Machine-learning estimates, not calculations

Compound & Method & Remark & Work of separation W$_{sep}$ [J/m2] \\
\hline
film of monoclinic Ni$_{5}$Ge$_{3}$ (100) on tetragonal InGaSb$_{2}$ (100) [zincblende (110)] & surrogate r2SCAN+rVV10 & this method failed a lab check: work of separation & 1.88 \\